Formula; Space group; System; Functional; Tensile surface stress averaged over directions [N/m]
(001) CePu₂Se₂S₄ surface; #38; -; ML-r²SCAN; 0.81
(111̄) LiCo₂O₄ surface; #10; -; ML-r2SCAN+U; 1.12
W2Ir3B5; Imm2; (100) surface; ML-r²SCAN; 2.93
(100) Ba₂GaBiP surface; #11; -; ML-r2SCAN+rVV10; 0.24
(101̄1) Sc₂Pt₄GaC surface; #164; -; ML-r²SCAN; 1.12
(111̄) Sr₂BN₂At surface; #15; -; ML-r²SCAN; 0.09
(111̄) La₄Zn₃Ru₂ surface; #10; -; ML-r²SCAN; 0.65
RhBiSb; P21/c; (010) surface; ML-r²SCAN; 0.22
(100) Ca₃Sn₂O₇ surface; #139; -; ML-r²SCAN; 1.55
Ni6ZnAl8; R-3; (0001) surface; ML-r²SCAN; 1.40
(105) La₃Mg₄Y₄ surface; #71; -; ML-r²SCAN; 0.52
(112̄0) Ag₇FeI₁₂ surface; #148; -; ML-r2SCAN+rVV10; 0.09